{"formula": "amorphous Ta45Y30Hf25 oxide", "xc": "ML-r²SCAN+rVV10", "remark": "a learned potential made the glass", "Young's modulus [GPa]": 114}
{"formula": "Ba26.8Sc18.6O54.6 glass", "xc": "ML-r²SCAN+rVV10", "remark": "a learned potential made the glass", "Young's modulus [GPa]": 55}
{"formula": "Bi–Mg–Sr–O–N glass (33.2 at.% Bi, 5.5 at.% Mg, 3.8 at.% Sr, 54 at.% O and 3.4 at.% N)", "xc": "ML-r²SCAN+rVV10", "remark": "a learned potential made the glass", "Young's modulus [GPa]": 43.5}
{"formula": "Si:H glass (93 at.% Si and 7 at.% H, 2.226 g/cm3)", "xc": "ML-r²SCAN+rVV10", "remark": "a learned potential made the glass", "Young's modulus [GPa]": 106}
{"formula": "amorphous Si81Ca19 oxynitride with 77% N", "xc": "ML-r²SCAN+rVV10", "remark": "a learned potential made the glass", "Young's modulus [GPa]": 171}
{"formula": "non-crystalline Hf15Sn10Te75", "xc": "ML-r²SCAN+rVV10", "remark": "a learned potential made the glass", "Young's modulus [GPa]": 24.8}
{"formula": "GeSbTeSe glass (atomic ratio Ge:Sb:Te:Se = 46:23:15:16)", "xc": "ML-r²SCAN+rVV10", "remark": "a learned potential made the glass", "Young's modulus [GPa]": 36.9}
{"formula": "amorphous Ge16As7Se59Te18", "xc": "ML-r²SCAN+rVV10", "remark": "a learned potential made the glass", "Young's modulus [GPa]": 14.8}
{"formula": "InGeS glass (atomic ratio In:Ge:S = 26:36:38)", "xc": "ML-r²SCAN+rVV10", "remark": "a learned potential made the glass", "Young's modulus [GPa]": 48.6}
{"formula": "La19.8Hf9.9Si7O63.4 glass", "xc": "ML-r²SCAN+rVV10", "remark": "a learned potential made the glass", "Young's modulus [GPa]": 91}
{"formula": "Sn14.2Al10.2Zn8W4O63.6 glass", "xc": "ML-r²SCAN+rVV10", "remark": "a learned potential made the glass", "Young's modulus [GPa]": 116}
{"formula": "La31.7Si6.9O61.4 glass", "xc": "ML-r²SCAN+rVV10", "remark": "a learned potential made the glass", "Young's modulus [GPa]": 78}